ML estimates for known or invented materials (not simulated directly).

intermetallic CuZr₂Zn (space group P4mm)
functional: ML-DFT-r2SCAN
energy width ΔE of the hyperbolic window: 0.000 eV